These calculated values have been blurred a little, so none is exact

monoclinic HfO2, Zr on the Hf site beside S substituting for O
functional: approximate HSE06
binding energy (attraction positive) for S_O(-1) + Zr_Hf(0) → S_O–Zr_Hf(-1): -0.01 eV

wurtzite GaN, first-neighbour pair formed by Ca substituting for Ga and the Cd-on-Ga substitution
functional: approximate HSE06
reaction energy gain for Ca_Ga(-1) + Cd_Ga(-1) → Ca_Ga–Cd_Ga(-2): -0.59 eV

alpha-Al2O3 in R-3c, O monovacancy directly beside substitutional Ge on the Al site
functional: approximate HSE06
remark: Ge_Al–v_O can rearrange into a lower defect
binding energy (positive if they attract) (Ge_Al(0) + v_O(0) → Ge_Al–v_O(0)): 2 eV

wurtzite AlN in P63mc, Li_Al-V_N complex
functional: approximate HSE06
complex binding energy for total charge 0: 2.2 eV

HfZrO4 in Pc, one H atom in an interstitial position and a single O vacancy on neighbouring sites, an ordered alloy
functional: approximate HSE06
remark: the atom fills the vacancy
binding energy (positive if they attract) (between neutral defects): 3.17 eV